Rough figures, taken from calculations and perturbed at random

N on O's site next to interstitial H in HfO2 [Pca21] was studied in approximate HSE06, where its transition level above valence band (0/-2) equals 4.15 eV.